## ordered In0.125Al0.875Sb in No. 216
ML-r2SCAN+rVV10 results
shear modulus: 30.9 GPa